Surrogate-model predictions for known or invented materials (not first-principles results):

* MnSb$_4$ (space group C2/m, no. 12): ML-r2SCAN+rVV10 (remark: without LO-TO splitting) highest-frequency Γ mode without LO–TO splitting 205 cm-1